A fitted model's guesses for materials that may not exist (not simulated directly)

CuCd2GaTe4 (space group I-4), temperature: 300 by ML-r2SCAN meta-GGA -> average LTC at 300 K excluding isotope scattering, from r2SCAN Boltzmann transport calculations 5.0 W m⁻¹ K⁻¹
junction between GaAs₀.₂₅P₀.₇₅ and In₀.₀₆₂₅Ga₀.₉₃₇₅As₀.₄₃₇₅P₀.₅₆₂₅, pseudomorphic on GaAs(001) by ML-HSE06 + SOC (remark: this method failed a lab check) -> valence band offset (GaAs₀.₂₅P₀.₇₅ relative to In₀.₀₆₂₅Ga₀.₉₃₇₅As₀.₄₃₇₅P₀.₅₆₂₅) -0.03 eV
BaW2O6 (space group C2/m), (021) surface, from the bulk band edges by ML-r2SCAN+U -> ionization potential 4.99 eV
Ge₁₂MnSrV₁₅ (space group P6₃/mmc) by ML-r2SCAN meta-GGA -> plasma frequency ωp 1.81 eV
a-Sb₆₉Se₁₉Te₁₂ by ML-r2SCAN+D3 (remark: a learned potential made the glass) -> energy of formation (E_form) -0.03 eV/atom
CsIr₆O₁₃Rb (space group P1) by ML-r2SCAN meta-GGA -> G-modulus 28.3 GPa
La3Pd3Bi4 (space group C2/m) by ML-r2SCAN+rVV10 -> predicted bandgap 0.00 eV
a-Si₀.₉₄N₀.₀₆ (2.368 g/cc) by ML-r2SCAN meta-GGA (remark: a learned potential made the glass) -> dielectric constant κ (static) 17.1
Ag₃Cs₂F₁₂Li (space group R3̄) by ML-r2SCANh -> ε∞ 2.50
Au₂Rb₂Se₃ (space group Pnnm) by ML-r2SCAN+rVV10 -> effective mass (holes) 1.44 m_e
CaBi2 on 6H-SiC(000-1) by ML-r2SCAN with HSE06 band edges (remark: this method failed a lab check) -> Schottky barrier height for electrons 2.06 eV
Mo2Zn9Ga3 (space group P-3m1), (0001) surface by an ML model of the study of adsorption in HSE06+D4 (starting from r2SCAN's structures) -> ΔE_ads of S (HSE06-D4) -1.73 eV
junction between β-AlIn₀.₂₅Ga₀.₇₅O₃ and β-Ga₂O₃, pseudomorphic on β-Ga₂O₃(001) by an ML model of a dielectric-dependent hybrid + SOC (remark: this method failed a lab check) -> valence band offset (β-AlIn₀.₂₅Ga₀.₇₅O₃ relative to β-Ga₂O₃) -0.14 eV
Bi₂NiO₆ (space group Pbcn) by ML-r2SCAN meta-GGA -> G-modulus 65 GPa
As₃Fe₂H (space group Pm) by ML-r2SCAN meta-GGA -> G-modulus 94 GPa
As₄Pt₃Zr₃ (space group I4̄3d) by ML-r2SCAN meta-GGA -> compression modulus 150 GPa
zinc oxide (space group P3m1), Zn-site Al (AlZn) by ML-DD-RSH-CAM (remark: further charges may be stable) -> transition level ε(0/+) measured from the VBM 3.84 eV
SrMg2Ti2Cu2O9 (space group Pm) by ML-r2SCAN meta-GGA -> static dielectric constant κ 31.2
amorphous Si72W17Co11 oxynitride with 59% N by ML-r2SCAN with HSE06's shift (remark: a learned potential made the glass; this method failed a lab check) -> predicted Eg (Tauc) 3.48 eV
MoSe₂ monolayer/Cu₃Au(111) by ML-r2SCAN+rVV10 with HSE06 band edges (remark: this method failed a lab check) -> Schottky barrier height for electrons 0.63 eV
a-Se₉₃Si₇ by ML-r2SCAN+rVV10 (remark: a learned potential made the glass) -> volumetric mass density 4.02 g/cm^3
SeTe₄Zn₅ (space group I4̄) by ML-r2SCAN+rVV10 -> average LTC at 300 K excluding isotope scattering, from r2SCAN Boltzmann transport calculations 12.5 W m⁻¹ K⁻¹
Ba4CuBi6Sb3 (space group P4/n), (121) surface by ML-r2SCAN+rVV10 -> work function 3.68 eV
Al₅As₅P₂Se₅Si₃ (space group P1) by ML-DD-r2SCANH with spin-orbit coupling -> predicted bandgap 1.99 eV